Estimates, from a fitted model

For each compound: ML-estimated band gap energy [eV]; ML-estimated compression modulus [GPa]; ML-estimated shear modulus G [GPa]
LiGa(GeTe$_{3}$)$_{2}$: 0.81, 25, 11.9
Zn$_{2}$Sc$_{1.2}$Nb$_{0.8}$O$_{6}$: 3.86, 170, 69
K4SnSe4: 2.27, 17, 7.3
LiNb$_{3}$(TeO$_{6}$)$_{2}$: 3.54, 75, 39.9
K2Li5Ti3B7O20: 3.85, 60, 42.0
I$_{0.2}$H$_{1.8}$: 6.46, 4.0, 2.94
Pb$_{2}$As$_{1.27}$Bi$_{0.73}$Se$_{5}$ (P2$_{1}$): 0.76, 39, 17.0
LiN0.6P0.4O3: 4.43, 37, 23.2
PrGa$_{3}$(AuO$_{3}$)$_{4}$: 2.23, 120, 46.9
As$_{3.83}$Br$_{2.17}$Hg$_{4}$In: 1.52, 30, 14.1
Sn$_{0.96}$Y$_{0.04}$S: 1.10, 35, 21.0
Sr$_{2}$Mg$_{0.3}$Co$_{0.7}$SeO$_{6}$ (C2/m): 3.15, 100, 43.4
Ge$_{0.58}$Sn$_{0.42}$C: 2.14, 160, 123
F$_{2}$INa: 2.57, 22, 8.1
Li$_{0.17}$Ag$_{0.83}$InSe$_{2}$ (I$\bar{4}$2d): 1.37, 43, 13.8
CaLaZn$_{2}$O$_{6}$ (Pnma): 3.61, 130, 57
BaErLiS$_{3}$: 3.30, 53, 32.0
Ni(CS)$_{2}$: 1.47, 33, 20.6
VSn$_{2}$O$_{6}$: 2.07, 200, 95
Cu$_{0.75}$Ag$_{0.25}$AlS$_{2}$: 3.31, 90, 31.1
B$_{0.9}$Ga$_{0.1}$N: 5.29, 200, 150
SrCeSn$_{2}$Se$_{6}$: 1.05, 42, 20.1
Ta₂CsCu₂O₁₁: 1.72, 51, 26.3
BaRh$_{2}$O$_{4}$: 1.76, 120, 40.3
BaHBr$_{3}$: 5.99, 19, 8.2
BaScCuO3: 3.30, 110, 47.4
MnTi$_{2}$As$_{2}$O$_{10}$: 2.39, 100, 46.8
TlSbSeS: 1.28, 22, 11.1
Cu$_{0.02}$Mn$_{0.98}$S: 3.18, 62, 23.6
Na$_{4}$Si$_{0.92}$Ge$_{0.08}$Se$_{4}$: 2.83, 24, 10.4
Al$_{0.85}$Ga$_{0.15}$As$_{0.33}$Sb$_{0.67}$: 1.51, 62, 34.2
InI0.2Br0.8: 1.95, 19, 9.0